# Estimates from a network trained on simulations for known or invented materials

ordered Mn3Si0.25Ge0.75Po2 [I4/mmm] / ML-r2SCAN+rVV10 shifted to the HSE06 gap / maximum theoretical PV efficiency for a 0.5-micrometer-thick absorber (direct absorption only): 19 %